Estimates for ideal, clean interfaces

## Co2MnGe(110) (Fm-3m) deposited on TmIn3(110) (Pm-3m)
ML-estimated r2SCAN+rVV10 results
work of separation (WoS): 2.46 J/m2

## F-43m BP(110) on P21/c Pb2O3(100)
ML-estimated r2SCAN+rVV10 results
work of separation (WoS): 0.49 J/m2

## vanadium(110) (Im-3m) deposited on zinc fluoride (110) (P42/mnm)
ML-estimated r2SCAN+rVV10 results
remark: this method failed a lab check: work of separation
work of separation (WoS): 1.88 J/m2

## Cr3C(001) (Pnma) deposited on nickel(II) sulfide (11-20) (R3m)
ML-estimated r2SCAN+rVV10 results
work of separation (WoS): 4.07 J/m2

## osmium(0001) (P63/mmc) deposited on vanadium aluminum carbide (10-10) (P63/mmc)
ML-estimated r2SCAN+rVV10 results
work of separation (WoS): 3 J/m2

## P6222 NbSi2(10-10) on Im-3m Fe(100)
ML-estimated r2SCAN+rVV10 results
work of separation (WoS): 4.34 J/m2

## lead(111) (Fm-3m) deposited on TiAlN2(110) (P4/mmm) [rock salt (100)]
ML-estimated r2SCAN+rVV10 results
work of separation (WoS): 0.76 J/m2

## nickel monosilicide (001) (Pnma) deposited on BaAu2O4(100) (I41/a)
ML-estimated r2SCAN+rVV10 results
remark: this method failed a lab check: work of separation
work of separation (WoS): 3.55 J/m2

## YbIn(110) (Pm-3m) deposited on molybdenum phosphide (10-11) (P-6m2)
ML-estimated r2SCAN+rVV10 results
work of separation (WoS): 2.78 J/m2

## R-3m CaCN2(01-12) on Fm-3m KCl(110)
ML-estimated r2SCAN+rVV10 results
work of separation (WoS): 0.35 J/m2

## ZrW2(111) (Fd-3m) deposited on scandium monosilicide (010) (Cmcm)
ML-estimated r2SCAN+rVV10 results
work of separation (WoS): 3.55 J/m2

## film of copper(111) on Ti-terminated titanium tin carbide (0001)
ML-estimated r2SCAN+rVV10 results
remark: this method has passed no lab check, and failed one on pairs that react
interfacial cleavage energy: 4.16 J/m2

## LaPt2(110) (Fd-3m) deposited on PrMg(110) (Pm-3m)
ML-estimated r2SCAN+rVV10 results
work of separation (WoS): 2.66 J/m2

## NbIr3(111) (Pm-3m) deposited on TiIr3(110) (Pm-3m)
ML-estimated r2SCAN+rVV10 results
work of separation (WoS): 4.97 J/m2

## Pnnm PtO2(010) on P-3m1 HfSe2(0001)
ML-estimated r2SCAN+rVV10 results
work of separation (WoS): 0.32 J/m2

## P63/mmc Ti3SiC2(10-12) on P63/mmc Cd(10-10)
ML-estimated r2SCAN+rVV10 results
work of separation (WoS): 1.9 J/m2

## TbMg(110) (Pm-3m) deposited on HfRu(110) (Pm-3m)
ML-estimated r2SCAN+rVV10 results
work of separation (WoS): 2.97 J/m2

## Ta2AlC(0001) (P63/mmc) deposited on sodium chloride (110) (Fm-3m)
ML-estimated r2SCAN+rVV10 results
remark: this method failed a lab check: work of separation
work of separation (WoS): 0.71 J/m2

## Bi2GeTe4(0001) (R-3m) deposited on platinum tetrafluoride (100) (Fdd2)
ML-estimated r2SCAN+rVV10 results
work of separation (WoS): 0.77 J/m2

## Sb2Te2Se(0001) (R-3m) deposited on krypton difluoride (101) (I4/mmm)
ML-estimated r2SCAN+rVV10 results
work of separation (WoS): 0.31 J/m2

## zirconium silicon selenide (001) (P4/nmm) deposited on Y3TaO7(100) (C2221)
ML-estimated r2SCAN+rVV10 results
remark: this method failed a lab check: work of separation
work of separation (WoS): 0.42 J/m2

## Cu2CdSiTe4(110) (I-42m) deposited on calcium metaborate (001) (Pbcn)
ML-estimated r2SCAN+rVV10 results
work of separation (WoS): 0.36 J/m2

## P63/mmc V2AlC(0001) on Fm-3m Ca(111)
ML-estimated r2SCAN+rVV10 results
work of separation (WoS): 2.35 J/m2

## film of niobium(110) on molybdenum dioxide (100)
ML-estimated r2SCAN+rVV10 results
remark: this method has passed no lab check, and failed one on pairs that react
interfacial cleavage energy: 3.15 J/m2

## copper(II) sulfide (0001) (P63/mmc) deposited on Ni3Sn4(100) (C2/m)
ML-estimated r2SCAN+rVV10 results
work of separation (WoS): 1.95 J/m2

## P-3m1 PtSe2(0001) on F-43m CdTe(110)
ML-estimated r2SCAN+rVV10 results
remark: this method failed a lab check: work of separation
work of separation (WoS): 0.26 J/m2

## R3m NiS(11-20) on Pa-3 RuSe2(100)
ML-estimated r2SCAN+rVV10 results
remark: this method failed a lab check: work of separation
work of separation (WoS): 0.89 J/m2

## BiTi8O7(010) (Cmmm) deposited on thulium(0001) (P63/mmc)
ML-estimated r2SCAN+rVV10 results
work of separation (WoS): 2.76 J/m2

## tungsten(110) (Im-3m) deposited on TmIn3(110) (Pm-3m)
ML-estimated r2SCAN+rVV10 results
work of separation (WoS): 3.11 J/m2

## zinc telluride (111)A (F-43m) deposited on bismuth triiodide (01-12) (R-3)
ML-estimated r2SCAN+rVV10 results
work of separation (WoS): 0.76 J/m2

## P4/nmm Ta2Se(001) on Fm-3m LaH2(111)
ML-estimated r2SCAN+rVV10 results
work of separation (WoS): 1.15 J/m2

## nickel(II) sulfide (11-20) (R3m) deposited on RbNdSe2(0001) (R-3m)
ML-estimated r2SCAN+rVV10 results
remark: this method failed a lab check: work of separation
work of separation (WoS): 0.45 J/m2